Estimates, from a fitted model

Columns: ML-estimated hardness H [HV]; ML-estimated volume per atom [Å³]; ML-estimated thermal conductivity [W m⁻¹ K⁻¹]; ML-estimated Debye characteristic temperature [K]
NaDy: 39.5, 35.3, 33, 157
Si5CoCuPtMnRu: 776, 13.08, 4.2, 412
Ti2.08Ni2Sn0.92: 1086, 14.84, 7.9, 376
N0.89Re0.11: 256, 14.95, 6.0, 219
V2.84Ge1.16 [Pm-3n]: 850, 13.78, 9, 483
TaAsO: 1005, 14.79, 5.4, 349
Mg4NaPdSi2: 432, 20.1, 12, 397
Tl9TbS6: 70, 27.8, 0.52, 123